# Predictions of a model fitted to DFT for materials that may not exist

We ran ML-r2SCAN, quasi-harmonic to first order on cubic TlHgScSm in F4̄3m and found that its r2SCAN-calculated average linear thermal expansivity at room temperature is 16.5 ppm/K.

We ran ML-r2SCAN, quasi-harmonic to first order on LiGa(NH2)4 in P21/c and found that its r2SCAN-calculated average linear thermal expansivity at room temperature is 23.7 ppm/K.

We ran ML-r2SCAN, quasi-harmonic to first order on cubic Al₅Sc₃O₁₂ in Ia3̄d and found that its r2SCAN-calculated average linear thermal expansivity at room temperature is 8.1 ppm/K.

We ran ML-r2SCAN, quasi-harmonic to first order on Hf2Zn15Ga2 in Cmmm and found that its r2SCAN-calculated average linear thermal expansivity at room temperature is 17.7 ppm/K.

We ran ML-r2SCAN, quasi-harmonic to first order on orthorhombic Y₅Mg₄CrGa₄GeMo in Amm2 and found that its r2SCAN-calculated average linear thermal expansivity at room temperature is 12.7 ppm/K.

When orthorhombic SiOS in Pnma is calculated with ML-r2SCAN, quasi-harmonic to first order, the r2SCAN-calculated average linear thermal expansivity at room temperature is 12.9 ppm/K.

We ran ML-r2SCAN, quasi-harmonic to first order on orthorhombic calcium tetrafluoroborate (Ca(BF₄)₂) in Pca2₁ and found that its r2SCAN-calculated average linear thermal expansivity at room temperature is 23.2 ppm/K.

When orthorhombic Pt₉Sn₄Co₃Zn₂ in Fmm2 is calculated with ML-r2SCAN, quasi-harmonic to first order, the r2SCAN-calculated average linear thermal expansivity at room temperature is 12.6 ppm/K.

When hexagonal calcium zinc oxysulfide (CaZnOS) in P6₃mc is calculated with ML-r2SCAN meta-GGA, the average linear thermal expansivity at room temperature is 10.7 ppm/K.

We ran ML-r2SCAN+rVV10 on Cs2P3Se6 in P21/c and found that its average linear thermal expansivity at room temperature is 25.1 ppm/K.

We ran ML-r2SCAN+rVV10, quasi-harmonic to first order on BaMoO4 in I-4 and found that its r2SCAN-calculated average linear thermal expansivity at room temperature is 12.7 ppm/K.

When tetragonal Sc₅Se₃ in P4/mmm is calculated with ML-r2SCAN+rVV10, the average linear thermal expansivity at room temperature is 12.7 ppm/K.